Q: What does ML-r2SCAN meta-GGA give for rhombohedral lithium nitrate (LiNO3) [R-3c, #167]?
A: The static k value is 6.9.

Task: estimate the ML-r²SCAN and r²SCAN+rVV10 result for monoclinic Ge2 Te5 Tl2 [P21/m, #11].
Answer: static k value 26.9

Task: estimate the ML-r2SCAN meta-GGA result for monoclinic As1 Ir1 Mo1 Se5 W1 [Pm, #6].
Answer: static k value 14.1

Task: estimate the ML-r2SCAN meta-GGA result for triclinic Hf1 Na15 S20 Sc2 U3 [P1, #1].
Answer: static k value 13.8

Q: What does ML-r2SCAN meta-GGA give for tetragonal Bi2 Co1 Cu1 Zr2 [I-42d, #122]?
A: The static k value is 31.0.

Q: What does ML-r²SCAN and HSE06 give for monoclinic Fe1 N2 Sr2 [C2/m, #12]?
A: The static k value is 13.7.

Q: What does ML-HSEsol give for trigonal As4 Se7 Sn1 [P-3m1, #164]?
A: The static k value is 204.

Task: estimate the ML-HSEsol result for tetragonal Br2 Cs2 F4 Sn1 [I4/mmm, #139].
Answer: static k value 5.90

Task: estimate the ML-r²SCAN and HSE06 result for hexagonal La2 O6 W1 [P-62c, #190].
Answer: static k value 22.8

Q: What does ML-r²SCAN and r²SCAN+rVV10 give for monoclinic S4 Si1 Sn2 [P21/c, #14]?
A: The static k value is 24.5.

Q: What does ML-r2SCAN meta-GGA give for SbAlTe2 [I-42d]?
A: The static k value is 18.0.

Task: estimate the ML-r2SCAN meta-GGA result for La6ZnTi2S14 [P3].
Answer: static k value 25.0

Task: estimate the ML-HSEsol result for tetragonal Mg1 Te2 Zn1 [I-42d, #122].
Answer: static k value 8.4

Task: estimate the ML-r2SCAN meta-GGA result for monoclinic La1 Pb1 S3 [P21/c, #14].
Answer: static k value 31.9

Q: What does ML-HSE06 hybrid DFT give for Cu3Mo2O9 [P21/m]?
A: The static k value is 7.9.

Task: estimate the ML-r²SCAN+U and HSE06 result for rhombohedral Bi1 F6 Fe1 [R-3, #148].
Answer: static k value 12.3

Q: What does ML-r²SCAN and r²SCAN+rVV10 give for orthorhombic lithium tetrachlorogallate (LiGaCl4) [Pmma, #51]?
A: The static k value is 5.72.

Task: estimate the ML-r²SCAN+U and HSE06 result for orthorhombic Ca2 O3 V1 [Immm, #71].
Answer: static k value 11.4

Task: estimate the ML-r²SCAN+U and HSE06 result for rhombohedral Bi3 Co1 O9 Rh2 [R-3, #148].
Answer: static k value 32.1

Q: What does ML-r²SCANh give for orthorhombic Mo1 O5 Zr1 [Pnma, #62]?
A: The static k value is 14.4.

Q: What does ML-HSE06 hybrid DFT give for Mg2P2O7 [C2/c]?
A: The static k value is 6.48.

Q: What does ML-r2SCAN meta-GGA give for orthorhombic Nb1 O6 Sr1 V1 [Pna21, #33]?
A: The static k value is 49.9.

Q: What does ML-r2SCAN meta-GGA give for tetragonal Ag1 B1 F6 Ni1 [P42nm, #102]?
A: The static k value is 5.29.

Task: estimate the ML-r²SCAN and r²SCAN+rVV10 result for rhombohedral Bi2 S2 Te1 [R3m, #160].
Answer: static k value 66